# ML estimates for possibly hypothetical materials (not simulated directly)

| Formula | Theory | Remark | Ideal work of separation [J m⁻²] |
|---|---|---|---|
| olivine-type BeAl₂O₄(101)/Fe(110) interface | ML-r²SCAN+rVV10 | this method failed a lab check | 1.7 |